Values estimated by a neural network for materials that may not exist.

tetragonal tantalum gallium germanide (Ta4GaGe) [P4/mcc], (110) slab by ML-r2SCAN → E_surf 2.55 J m⁻²
VS3 [P21/c] by ML-r2SCAN+rVV10 → CBM effective mass 1.42 m_e
monoclinic barium titanium sulfide (Ba2TiS4) [P21/m] by ML-r2SCAN and r2SCAN+rVV10 → ε_s 11.2
triclinic tantalum niobium tin nitride (TaNbSn2N6) [P-1] by ML-r2SCAN+rVV10 → predicted band gap E_g 1.17 eV
trigonal nickel cobalt selenide (NiCoSe2) [P-3m1], (01-12) slab by ML-r2SCAN → energy of adsorption of H2O (r²SCAN meta-GGA) -0.40 eV
inverse perovskite Yb3PbO by ML-r2SCAN → predicted band gap E_g 0.00 eV
tetragonal Ta-Zn-Fe-Ru compound Ta3Zn9Fe8Ru4 [I4/m] by ML-r2SCAN → plasma frequency 2.36 eV
tetragonal cobalt palladium aluminum sulfide (Co2Pd5AlS2) [I4/mmm] by ML-r2SCAN → incompressibility 136 GPa